Rough figures, taken from calculations and perturbed at random.

Method: approximate PBE0; property: binding energy E_b for (C_Si–O_N)⁰ from C_Si⁰ + O_N⁰ (energy released on pairing); structure: the C_Si–O_N center in beta-silicon nitride (P6₃/m, hexagonal) (remark: the host may rearrange around O_N(0)); value: 2.48 eV.
Entry for the GaSb–In₀.₁₂₅Al₀.₈₇₅As₀.₁₂₅Sb₀.₈₇₅ heterointerface on GaSb(110): approximate HSE06 + spin-orbit coupling valence-band offset (GaSb minus In₀.₁₂₅Al₀.₈₇₅As₀.₁₂₅Sb₀.₈₇₅) = 0.4 eV.
Here the binding energy E_b for neutral pair from neutral constituents (energy released on pairing) for the C_As–Hᵢ center in CuAu-I ordered In₀.₅Ga₀.₅As (ordered alloy) is given by approximate DFT-HSE06 as about 1.86 eV.
The binding energy E_b for (Ga_Hf–Ta_Hf)⁰ from Ga_Hf⁻¹ + Ta_Hf⁺¹ (energy released on pairing) that approximate DFT-HSE06 assigns to Ga on Hf's site next to Ta on Hf's site in HfZrO4 (Pc, an ordered alloy) is -0.12 eV.
For an interstitial Cu atom at the Si₀.₇₅Ge₀.₂₅-on-Si(110) interface (1.19·10¹⁴ at./cm²) (remark: the alloy is an ordered stand-in), we find the approximate DFT-r2SCAN energy difference, interfacial interstitial minus principal interface site to be -0.02 eV.
The table lists the approximate DFT-r2SCAN acceptor level (0/-1) above E_v for the Mg_Al–Sc_Al center in wurtzite aluminum nitride as about 0.1 eV.
Evaluating the electron Schottky barrier for an ErAu₂/6H-SiC(0001̄) stack (remark: this method failed its lab check; 4f levels left out) with approximate r2SCAN with HSE06 band edges gives about 1.81 eV.
For the ΔE (replacing N in GaN atomic layer 6, with respect to the main interface site) for Bi in place of N at the interface of In0.25Ga0.75N on GaN(0001) (2.85×10¹⁴ per cm²), the approximate DFT-r2SCAN value is about 0.69 eV.
Next is the As_Ge–N_O center in rutile germania (remark: As_Ge–N_O(+4) has rearranged away from the named sites; As_Ge–N_O(+4) may not be converged), where approximate DFT-r2SCAN puts the metastable transition level (+5/+4) above E_v at -0.50 eV.
The approximate DFT-HSE06 data give the energy to transfer the dopant from the GaAs interior to the interface for H as an interstitial at the interface of In0.5Ga0.5P on GaAs(001) (1.56×10¹⁴ per cm²) as about -0.08 eV.
In the case of the Be_Ga–C_As center in CuAu-type In₀.₅Ga₀.₅As (ordered alloy), the lowest total energy found for defects 5.01 Å apart minus that of the nearest pair in the -2 charge state from approximate DFT-r2SCAN is -0.13 eV.
The entry for the Mg_Hf–Y_Hf center in monoclinic hafnia records the approximate DFT-r2SCAN acceptor level (0/-1) above E_v as about 0.54 eV.
We consider CuPd(110)/La₂O₃(0001) (A-type sesquioxide structure) (remark: this method failed a lab check: a work of adhesion's change between two substrates), for which the approximate r2SCAN+rVV10 work of separation is about 1.6 J m-2.
The barrier to migration in the [0 0 1] direction obtained with approximate DFT-r2SCAN for Niᵢ diffusion in zircon-type ZrSiO₄ (+2 charge state, unpaired electrons: 2) is 0.77 eV.
For the V_O–Hᵢ center in cubic scandia (Ia3̄, cubic), the metastable triple donor level (+3/+2) below E_c expected from approximate DFT-HSE06 is 2.88 eV.
Method: approximate DFT-r2SCAN; property: activation energy for diffusion; structure: Ti-vacancy-assisted migration of Ti-site W in hcp titanium; value: about 2.8 eV.
The short answer is that the approximate DFT-HSE06 binding energy E_b for E_F at the CBM (energy released on pairing) for the Sn_Ga–Zn_Ga center in beta-gallium(III) oxide (C2/m, monoclinic) is about 0.3 eV.
